These calculated values have been blurred a little, so none is exact

approximate HSE06 gives S replacing O complexed with W replacing Hf (SO–WHf) in m-hafnium dioxide (remark: a level of S_O–W_Hf may be missing) a pairing energy (positive = bound) for S(O)^{×} + W(Hf)^{×} ⇌ (S(O)–W(Hf))^{×} of 0.86 eV.
approximate HSE06 gives an In monovacancy (VIn) in zinc-blende indium(III) phosphide (F-43m) (remark: v_In(0) can rearrange into a lower defect; the host may rearrange around v_In(0); v_In can rearrange into a lower defect) a (0/-) defect level above the top of the valence band of 0.56 eV.
approximate HSE06 predicts that Cu replacing Zn complexed with an O monovacancy (CuZn–VO) in wurtzite zinc(II) oxide has a pairing energy (positive = bound) for Cu(Zn)^{×} + V(O)^{×} + e⁻ ⇌ (Cu(Zn)–V(O))′ of 0.68 eV.
approximate HSE06 gives B replacing Ga complexed with Te replacing As (BGa–TeAs) in cubic gallium(III) arsenide a pairing energy (positive = bound) for neutral pair from neutral constituents of 0 eV.
approximate r2SCAN predicts that W(i) diffusion in ordered Hf0.5Zr0.5O2 (Pc) (ordered ferroelectric, 2+ charge state) has an E_m along [0 0 1] of 3.01 eV.
approximate HSE06 gives Al replacing Si complexed with an O monovacancy (AlSi–VO) in α-quartz silicon dioxide a pairing energy (positive = bound) for E_F = E_v + E_g/2 of -0.05 eV.
approximate r2SCAN gives Zr(i) diffusion in yttrium oxyfluoride (R-3m) (rhombohedral, 4+ charge state) (remark: In r2SCAN the search met a form with two or more host atoms on other elements' sites, 3.4 eV under the path's top; The lowest form's or the saddle's largest moves, in the smaller cell and then in HSE06, add up to over 0.8 Å, so HSE06's value is less sure) a (0 0 1) in-plane migration barrier of 3.36 eV.
approximate HSE06 predicts that an Ag substitutional (AgSi) in c-silicon has a (-/2-) defect level below the bottom of the conduction band of -0.13 eV.